Q: What does ML-DFT-HSE06 give for BaCl₂F₈ (P2/c)?
A: The electronic permittivity is 2.42.

Q: What does ML-r2SCAN+U and HSE06 give for SrCaCoMoO6 (C2/m)?
A: The electronic permittivity is 4.89.

Task: estimate the ML-DFT-HSE06 result for Co₄Ti₃CO₁₂ (P4/n).
Answer: electronic permittivity 5.53

Task: estimate the ML-DFT-r2SCAN result for YAg3PdO4 (C2/m).
Answer: electronic permittivity 7.20